# Properties predicted by machine learning

Q: What does ML-r²SCAN with HSE06 band edges give for a VGe2 contact to Si(001), with Se segregation (remark: this method failed a lab check)?
A: The electron barrier is 0.43 eV.

Q: What does ML-r²SCAN give for a-Ta13.3Y8.5Si5.5Ti5.2O67.5 (remark: a learned potential made the glass)?
A: The predicted gap with tail states is 3.45 eV.

Q: What does ML-r²SCAN give for a LuV gate electrode on a-Al2O3 (remark: a learned potential made the glass; this method failed a lab check)?
A: The effective work function is 3.34 eV.

Task: estimate the ML-r²SCAN result for tetragonal CuIr3La2Sn12Zn3 in P4/mmm, no. 123.
Answer: plasma frequency 3.30 eV

Q: What does ML-DD-RSH-CAM with spin-orbit coupling give for Ba3Ti2Pt(BO3)6 in P-1?
A: The predicted band gap is 5.37 eV.

Task: estimate the ML-r²SCAN result for Mg3Cd2S5 in P6122.
Answer: hole mass 1.38 m_e

Task: estimate the ML-r²SCAN result for triclinic Cu13Ga2Sr4Zn5 in P-1, no. 2.
Answer: bulk modulus 75 GPa

Q: What does ML-r²SCAN+rVV10 give for monoclinic As3BiSe6 in P2_1/m, no. 11 (remark: without LO-TO splitting)?
A: The highest zone-center phonon frequency is 249 cm-1.

Q: What does ML-r²SCAN give for orthorhombic Gd5Lu3O12 in I2_12_12_1, no. 24?
A: The formation energy is -3.79 eV/atom.

Q: What does ML-HSE give for the (010) surface of RbV2MoO8 in C2/c (from the bulk band edges)?
A: The ionization energy is 6.27 eV.

Q: What does ML-r²SCAN give for Y2SnH8 in C2/m?
A: The predicted band gap is 0.69 eV.

Task: estimate the ML model of a dielectric-dependent hybrid+SOC result for the CaZrO3–BiScO3 heterointerface, coherently strained to (001)-oriented KTaO3 (remark: this method failed a lab check).
Answer: hole barrier from the first layer into the second -1.37 eV

Task: estimate the ML-r²SCAN result for cubic Lu3O6Y(111) surface in Ia-3, no. 206.
Answer: surface energy 1.14 J/m2

Q: What does ML-HSE give for tetragonal O12P3SbTi in I4/mmm, no. 139?
A: The static dielectric constant is 9.0.

Q: What does ML-r²SCAN give for an YB12 contact to F-terminated diamond(111)?
A: The interface energy is -3.69 J/m².

Q: What does ML-r²SCAN give for tetragonal MnNb3(212) surface in P4/mmm, no. 123?
A: The work function is 3.75 eV.

Q: What does ML-HSE06 with spin-orbit coupling where it matters, averaged at 300 K, over all directions give for monoclinic O13Pb3Pd3V2Zn in C2/c, no. 15?
A: The mean hole mass in HSE06 is 2.63 mₑ.

Q: What does ML-r²SCAN give for Be dissolved in W at 700 K?
A: The free energy of segregation to grain boundaries is -1.85 eV.

Q: What does ML-r²SCAN give for a-Al22.4La17.6O60 (remark: a learned potential made the glass)?
A: The predicted gap with tail states is 4.08 eV.

Task: estimate the ML-r²SCAN+U result for monoclinic MgMn2O16P4Rh2 in Pm, no. 6.
Answer: mean electron effective mass 2.23 m_e

Q: What does ML-r²SCAN give for orthorhombic AlFeGe2 in Cmcm, no. 63?
A: The formation energy is 0.05 eV/atom.

Q: What does ML-HSE06+SOC give for the Si0.28125Ge0.71875–Si0.3125Ge0.6875 heterointerface, coherently strained to (001)-oriented Si (remark: this method failed a lab check)?
A: The hole barrier from the first layer into the second is 0.03 eV.

Q: What does ML-r²SCAN+rVV10 with HSE06 band edges give for Pnnm OsP2(001) on I4/m Ga2Te5(121)?
A: The valence offset (film less substrate) is 0.09 eV.

Q: What does ML-r²SCAN give for a ZrGa2 contact to 4H-SiC(000-1)?
A: The interface energy is 1.88 J/m².